Q: What does ML-r2SCAN+U and HSE06 give for VBiO3 [C2/c]?
A: The ν of the strongest IR band is 381 1/cm.

Q: What does ML-DFT (r2SCAN) give for SiRuSe [Pmn21]?
A: The ν of the strongest IR band is 324 1/cm.

Task: estimate the ML-r2SCAN+rVV10 and r2SCAN result for SnMgAs2 [I-42d].
Answer: ν of the strongest IR band 287 1/cm

Task: estimate the ML-r2SCAN+U and HSE06 result for CrYTeO6 [P-31c].
Answer: ν of the strongest IR band 487 1/cm

Task: estimate the ML-r2SCAN and HSE06 result for ordered K0.25Li0.75BO2 [R-3].
Answer: ν of the strongest IR band 1246 1/cm

Task: estimate the ML-r2SCAN and HSE06 result for PdGd8BaS6O8 [P-42m].
Answer: ν of the strongest IR band 303 1/cm

Task: estimate the ML-DFT (r2SCAN) result for Ti3Zn2O8 [R32].
Answer: ν of the strongest IR band 263 1/cm

Task: estimate the ML-r2SCAN+U and HSE06 result for NiAgBaCl6 [C2].
Answer: ν of the strongest IR band 224 1/cm